At the ML-r²SCAN level, La2MgIr3Pt4 (P-4m2) shows an absorption cross section per unit volume of a small sphere in water from 400 to 700 nm of 14 μm²/μm³.
According to ML-r²SCAN, Mg3Ga2Ge (P4/mmm) has an absorption cross section per unit volume of a small sphere in water from 400 to 700 nm of 12 μm²/μm³.
At the ML-r²SCAN level, intermetallic ZrTi₂Co₉ (R-3m) shows an absorption cross section per unit volume of a small sphere in water from 400 to 700 nm of 12 μm²/μm³.
According to ML-r²SCAN, intermetallic Mg₂VPd₉ (P4/mmm) has an absorption cross section per unit volume of a small sphere in water from 400 to 700 nm of 14 μm²/μm³.
At the ML-r²SCAN level, hafnium indium bismuth oxide (Hf₁₈In₂BiO₈) (P1) shows an absorption cross section per unit volume of a small sphere in water from 400 to 700 nm of 14 μm²/μm³.
According to ML-r²SCAN, intermetallic Sc₃Au₄Al (I4/mmm) has an absorption cross section per unit volume of a small sphere in water from 400 to 700 nm of 23 μm²/μm³.
At the ML-r²SCAN level, LaTiCuNi₃Pd (P-3m1) shows an absorption cross section per unit volume of a small sphere in water from 400 to 700 nm of 13 μm²/μm³.
At the ML-r²SCAN level, intermetallic Ca₂PtIn₆ (P-3m1) shows an absorption cross section per unit volume of a small sphere in water from 400 to 700 nm of 18 μm²/μm³.
According to ML-r²SCAN, Y3CS3 (P21/m) has an absorption cross section per unit volume of a small sphere in water from 400 to 700 nm of 10 μm²/μm³.
At the ML-r²SCAN level, intermetallic Mg₂Rh₂Ga₃ (C2/m) shows an absorption cross section per unit volume of a small sphere in water from 400 to 700 nm of 18 μm²/μm³.
At the ML-r²SCAN level, BaCd₇Cu₁₁Te₇O₁₂ (P-6c2) shows an absorption cross section per unit volume of a small sphere in water from 400 to 700 nm of 8.5 μm²/μm³.
At the ML-r²SCAN level, intermetallic Rh₅Al₆ (Immm) shows an absorption cross section per unit volume of a small sphere in water from 400 to 700 nm of 21 μm²/μm³.